Predictions of a model fitted to DFT (not first-principles results):

Calculations on CoPtO4 [#14] with ML-r²SCAN+U yield an E_f of -0.84 eV/atom.